{"compound": "Sc2NiPt2Zn", "space_group": "Ibam", "method": "ML-r²SCAN", "small-sphere absorption in water over the 400–700 nm range [μm²/μm³]": 15.7}
{"compound": "SnCoMg2", "space_group": "P63/mmc", "method": "ML-r²SCAN", "small-sphere absorption in water over the 400–700 nm range [μm²/μm³]": 15.5}
{"compound": "NiCoCr", "space_group": "I4mm", "method": "ML-r²SCAN", "small-sphere absorption in water over the 400–700 nm range [μm²/μm³]": 9.5}
{"compound": "Ti2Y7Ba3Te3Se5", "space_group": "R-3m", "method": "ML-r2SCAN+rVV10", "small-sphere absorption in water over the 400–700 nm range [μm²/μm³]": 23.6}
{"compound": "Fe2Ga3Ca16Ge5", "space_group": "P-62m", "method": "ML-r²SCAN", "small-sphere absorption in water over the 400–700 nm range [μm²/μm³]": 22.0}
{"compound": "Zn2Sr3Sb2As2", "space_group": "C2/m", "method": "ML-r2SCAN+rVV10", "small-sphere absorption in water over the 400–700 nm range [μm²/μm³]": 6.21}
{"compound": "Rh2FeVLa8", "space_group": "Ibam", "method": "ML-r²SCAN", "small-sphere absorption in water over the 400–700 nm range [μm²/μm³]": 16.4}
{"compound": "Al2FeRh3", "space_group": "P4/mmm", "method": "ML-r²SCAN", "small-sphere absorption in water over the 400–700 nm range [μm²/μm³]": 12.1}
{"compound": "Zn2PdAlSi", "space_group": "Imm2", "method": "ML-r²SCAN", "small-sphere absorption in water over the 400–700 nm range [μm²/μm³]": 12.4}
{"compound": "Sr3Zn6Ni7Sn3Rh", "space_group": "R-3m", "method": "ML-r²SCAN", "small-sphere absorption in water over the 400–700 nm range [μm²/μm³]": 23.9}
{"compound": "Ga2Cu2Er", "space_group": "P4/nmm", "method": "ML-r²SCAN", "small-sphere absorption in water over the 400–700 nm range [μm²/μm³]": 24.5}
{"compound": "Y2Ga2Au15", "space_group": "R-3m", "method": "ML-r²SCAN", "small-sphere absorption in water over the 400–700 nm range [μm²/μm³]": 22.6}